Machine-learning estimates for real and hypothetical materials (not simulated directly).

With ML-r²SCAN+rVV10, we obtain for In8Te12S3 (space group C2/c) a mh* of 1.48 m_e.

With ML-r2SCAN, we obtain for the SrRaH4 (0 1 0) surface (space group Pnma) a valence band maximum below the vacuum level of 4.64 eV.

Calculations on AcLaSn2O7 (space group P1) with ML-HSE06 yield an ε(0) of 20.6.

With ML-r2SCAN, we obtain for a neutral vacancy on the O sublattice in ZrSi2O6 (space group P4_2/mnm) (in the oxygen-rich limit) a ΔEf of 6.18 eV.